| crystal | theory | remark | E-modulus [GPa] |
|---|---|---|---|
| a-Si0.76La0.24O1.344N0.357 | ML-r2SCAN+rVV10 | a learned potential made the glass | 91 |